Approximate values from a learned model for possibly hypothetical materials

| compound | symmetry | system | theory | remark | result |
|---|---|---|---|---|---|
| La(001) on top of lithiophosphate-type Li3PO4(110) | - | - | ML-r2SCAN+rVV10 with HSE06 band edges | - | electron barrier 2.8 eV |
| Hf8Zr4Mo3N12 | #128 | (112) surface plane | ML-r2SCAN | - | work function 3.1 eV |
| TiNi6Ru | #123 | (101) surface plane | ML-r2SCAN | - | work function 4.5 eV |
| 59SnO2·13.9Al2O3·20.5ZrO2·6.6In2O3 glass | - | - | ML-r2SCAN | a learned potential made the glass | static dielectric constant 15 |